Surrogate-model predictions for materials that may not exist (not simulated directly).

At the ML-r2SCAN level, Ni₂Si in contact with N-terminated diamond(110) shows an interface energy of 5.07 J/m². According to ML-r2SCAN, MnSi in contact with InAlAs₂(001) has an interface energy of 2.14 J/m². According to ML-r2SCAN, LaPd3 on Ge(111) has an interface energy of -0.08 J/m². According to ML-r2SCAN, Pt₃Zn in contact with 3C-SiC(001) has an interface energy of 0.30 J/m². At the ML-r2SCAN level, ScGe in contact with Si(110), with As segregated at the interface shows an interface energy of 0.37 J/m². According to ML-r2SCAN, Ti3Au on Ge(001) has an interface energy of 0.05 J/m². According to ML-r2SCAN, Yb₃Si₅ in contact with 6H-SiC(0001) has an interface energy of 1.99 J/m². According to ML-r2SCAN, Ni₂In₃ in contact with GaP(110) has an interface energy of 0.98 J/m².